Estimates from a network trained on simulations for possibly hypothetical materials (not first-principles results):

With ML-HSE06 + SOC, we obtain for the interface of ZnSe with Mg₀.₉₃₇₅Zn₀.₀₆₂₅S, coherently strained to (001)-oriented Zn₀.₈₇₅Cd₀.₁₂₅Se (remark: this method failed a lab check) an electron barrier from the first layer into the second of 0.55 eV. Calculations on a neutral niobium monovacancy (V_Nb) in ScNbGe (No. 129) (niobium-rich environment) with ML-r²SCAN yield a defect formation energy of 2.31 eV. With ML-r2SCAN+rVV10, we obtain for amorphous Fe61Zr21La18 oxide (remark: a learned potential made the glass) a density of 5.56 g/cm³. Calculations on AcTaO₄ (No. 64) with ML-r²SCAN yield a hole mass of 2.33 m_e. With ML-r2SCAN+rVV10, we obtain for Al₂Ge₃S₇ (No. 11) a bulk modulus of 33.4 GPa. Calculations on P63mc CdSe(10-10) on I4/mmm Y2BiO2(001) with ML-r2SCAN+rVV10 (remark: this method failed a lab check) yield a work of separation of 1.84 J/m². Calculations on the Y₂Si₂O₇(110)–Ce(001) interface with ML-r2SCAN+rVV10 (remark: this method failed a lab check) yield a work of separation of 1.28 J/m². With ML-r2SCAN+U, we obtain for Na₂FeScO₄ (No. 164) a mean electron mass of 9.1 m_e. Calculations on MnV2O6 (C2/c) with ML-HSE yield an electronic permittivity of 3.95. With ML-r²SCAN, we obtain for ZrC on top of diamond(100) an interface energy of 4.44 J/m². Calculations on Yb₃Si₅ on top of AlSb(110) with ML-r²SCAN yield an interface energy of 0.36 J/m². Calculations on Y₆Mg₅Ag (No. 65) with ML-r²SCAN yield an estimated band gap of 0.00 eV. With ML-r²SCAN, we obtain for La36Nb3Bi4Au15 (C2/m) an energy of formation of -0.61 eV/atom. Calculations on oxygen vacancy (V_O) diffusion in barium oxide (No. 225) (ion charge: -2, path: the easiest) with ML-HSE06 on a learned potential's paths yield a migration barrier of 0.78 eV. With ML-r2SCAN+rVV10 with HSE06 band edges, we obtain for Fm-3m SrO(100) on Fm-3m Cs2PtCl6(110) a valence offset (film less substrate) of 1.88 eV. Calculations on Pb₂UTeO₈ (No. 14) with ML-HSE yield an estimated band gap of 3.28 eV. Calculations on the WO₃(1̄01)–Ni(001) interface with ML-r2SCAN+rVV10 with HSE06 band edges yield an electron barrier of 0.01 eV. Calculations on a phosphorus monovacancy (V_P) in MgHgSn₂P₄ (No. 121) with ML-HSE (remark: further charges may be stable) yield a transition level above valence band (0/-1) of 0.85 eV. With ML-HSE06 + SOC, we obtain for the interface of Zn₀.₃₁₂₅Mg₀.₆₈₇₅S₀.₉₃₇₅Te₀.₀₆₂₅ with GaAs, coherently strained to (001)-oriented GaAs (remark: this method failed a lab check) a hole barrier from the first layer into the second of -1.61 eV. With ML-HSE, we obtain for Sc₁₄Ni₃Se₁₂S₁₀ (No. 65) an estimated band gap of 1.14 eV. Calculations on Rb₃Ga₃Fe₂Au₁₀ (No. 156) with ML-revTPSS yield an energy of formation of -0.11 eV/atom. With ML-r2SCAN+rVV10, we obtain for two-layer LaI₂ (remark: this method failed a lab check) a work of separation of 0.211 J/m². Calculations on Mg24Fe6TcBi3Pd5 (I-4m2) with ML-r²SCAN yield an energy of formation of -0.16 eV/atom. With ML-r2SCAN+rVV10 with HSE06 band edges, we obtain for the Li₃PO₄(010)–Ni(001) interface an electron barrier of 4.11 eV.